Machine-learning estimates, not calculations

Q: What does estimated r2SCAN+rVV10 give for monoclinic MoO$_{2}$(100) covered by hexagonal Co(0001)?
A: The work of separation is 2.1 J/m².

Task: estimate the estimated r2SCAN+rVV10 result for SiO$_{2}$(001) [I-42d] covered by hexagonal CdS(11-20).
Answer: work of separation 1.5 J/m²

Task: estimate the estimated r2SCAN+rVV10 result for P63/mmc Dy(10-11) on P63/mmc CrSb(10-10).
Answer: work of separation 2.5 J/m²

Q: What does estimated r2SCAN+rVV10 give for ZnAl$_{2}$O$_{4}$(100) covered by HoAs(100) (remark: this method failed a lab check: work of separation)?
A: The work of separation is 1.9 J/m².

Task: estimate the estimated r2SCAN+rVV10 result for Bi$_{2}$MgO$_{6}$(110) covered by Ti$_{3}$AlN(110) (remark: this method failed a lab check: work of separation).
Answer: work of separation 9.3 J/m²

Task: estimate the estimated r2SCAN+rVV10 result for InGaAs$_{2}$(100) [zincblende (110)] covered by Co$_{2}$FeAl(111) (remark: this method failed a lab check: work of separation).
Answer: work of separation 2.7 J/m²

Q: What does estimated r2SCAN+rVV10 give for Rb$_{2}$CaH$_{4}$(001) covered by Li$_{3}$As(0001)?
A: The work of separation is 0.4 J/m².

Q: What does estimated r2SCAN+rVV10 give for InSb(100) covered by PtTe(0001) (remark: this method failed a lab check: work of separation)?
A: The work of separation is 0.4 J/m².

Task: estimate the estimated r2SCAN+rVV10 result for Mo$_{3}$Ga(110) covered by Cu$_{2}$SnTe$_{3}$(010).
Answer: work of separation 3.1 J/m²

Q: What does estimated r2SCAN+rVV10 give for PbBrF(001) covered by CaTe(100)?
A: The work of separation is 0.2 J/m².

Task: estimate the estimated r2SCAN+rVV10 result for In(110) covered by YSi(111).
Answer: work of separation 1.4 J/m²

Task: estimate the estimated r2SCAN+rVV10 result for Mg(0001) on top of InTaO$_{4}$(−111) (remark: this method failed a lab check: a work of adhesion's change between two substrates).
Answer: work of separation 1.7 J/m²